Estimates for ideal, clean interfaces

{"compound": "SrMg(100) deposited on SrMg2Bi2(0001)", "method": "ML-estimated r2SCAN+rVV10", "remark": "this method failed a lab check: work of separation", "interfacial work of separation [J/m^2]": 1.09}
{"compound": "Pnnm Pd2B(101) on Pm-3m TmTl(110)", "method": "ML-estimated r2SCAN+rVV10", "interfacial work of separation [J/m^2]": 2.99}
{"compound": "Pb2ZrTiO6(100) [perovskite (110)] deposited on CaZrO3(001)", "method": "ML-estimated r2SCAN+rVV10", "interfacial work of separation [J/m^2]": 2.36}
{"compound": "I4/mcm Fe2B(211) on Fm-3m LaMg3(100)", "method": "ML-estimated r2SCAN+rVV10", "interfacial work of separation [J/m^2]": 2.51}
{"compound": "Pm-3m TbMg(100) on P21/m ZrSe3(001)", "method": "ML-estimated r2SCAN+rVV10", "remark": "this method failed a lab check: work of separation", "interfacial work of separation [J/m^2]": 2.87}
{"compound": "P4/mbm Hf3Ge2(110) on P6/mmm NbB2(10-11)", "method": "ML-estimated r2SCAN+rVV10", "interfacial work of separation [J/m^2]": 3.34}
{"compound": "I4/mcm Mo5Si3(100) on I4/mmm TiAl3(101)", "method": "ML-estimated r2SCAN+rVV10", "interfacial work of separation [J/m^2]": 3.95}
{"compound": "RuAl(111) deposited on InSe(0001) (P6_3/mmc)", "method": "ML-estimated r2SCAN+rVV10", "remark": "this method failed a lab check: work of separation", "interfacial work of separation [J/m^2]": 1.89}
{"compound": "YCu5(0001) deposited on TiGe2(001)", "method": "ML-estimated r2SCAN+rVV10", "interfacial work of separation [J/m^2]": 3.17}
{"compound": "Im-3m Nb(110) on R-3 Mo3Te4(10-11)", "method": "ML-estimated r2SCAN+rVV10", "interfacial work of separation [J/m^2]": 2.24}
{"compound": "Cu3Au(100) deposited on SnSe(010) (Cmcm)", "method": "ML-estimated r2SCAN+rVV10", "remark": "this method failed a lab check: work of separation", "interfacial work of separation [J/m^2]": 1.38}
{"compound": "ZrSi(010) deposited on IrGe(001)", "method": "ML-estimated r2SCAN+rVV10", "interfacial work of separation [J/m^2]": 2.92}